formula  space group  system  functional  result
neodymium hydroxychloride  P2_1/m  (121)-oriented surface  ML-RPBE  adsorption energy of atomic sulfur at the GGA-RPBE level 1.0 eV
Y2RhPt5  Fm-3m  (111)-oriented surface  ML-RPBE  adsorption energy of atomic oxygen at the GGA-RPBE level 0.0 eV
NiGa2Bi3  P6_3/mmc  (11-20)-oriented surface  ML-r2SCAN meta-GGA  DFT-r2SCAN adsorption energy of atomic sulfur -0.7 eV
Sc3Ir5B2  P4mm  (102)-oriented surface  ML-RPBE  adsorption energy of atomic nitrogen at the GGA-RPBE level -1.2 eV